- sodium tantalum oxide (Na5Ta3O10) (space group P-1): ML-HSE06, on the structure from r2SCAN ε∞ (HSE06) 3.2
- Rh2CaTiO6 (space group P21/c): ML-HSE06 ε_inf 6.7
- Cs2CuAgN6 (space group C2/m): ML-HSE06 ε_inf 3.4
- strontium copper fluoride (SrCuF4) (space group I41/a): ML-r2SCAN ε_inf 2.4